A fitted model's guesses for materials that may not exist (not first-principles results):

formula  symmetry  method  lowest plasmon [eV]
LaSn8Zn4  I4/mmm  ML-DFT (r2SCAN)  12.9
Ge6NiSb2  P-62m  ML-DFT (r2SCAN)  16.6
Al₁₆Ir₇Sc₆  Fm3̄m  ML-DFT (r2SCAN)  18.9
ZnTi₅B₂  I4/mcm  ML-DFT (r2SCAN)  17.7
AlNi₁₆Y₂  R3m  ML-DFT (r2SCAN)  11.1
La5In3Bi2O10  P-3m1  ML-DFT (r2SCAN)  1.8
BaCuSn2Se4  Cmcm  ML-DFT (r2SCAN)  14.4
Zr3RuZn2  P-3m1  ML-DFT (r2SCAN)  15.0
IrMg₃  Imm2  ML-DFT (r2SCAN)  12.9
Ga₂IrMg₆  C2/m  ML-DFT (r2SCAN)  13.0
Au₂PdZnScLa₇  P4/mmm  ML-DFT (r2SCAN)  10.8
Cu₂PdSi₂  I4/mmm  ML-DFT (r2SCAN)  17.9
NiCaSrBa₂  P4/mmm  ML-DFT (r2SCAN)  6.0
PtTaP  I4₁md  ML-DFT (r2SCAN)  20.9
PdMgB₃  Cmcm  ML-DFT (r2SCAN)  19.7
Zn₂PtAl₃  Pmc2₁  ML-DFT (r2SCAN)  16.3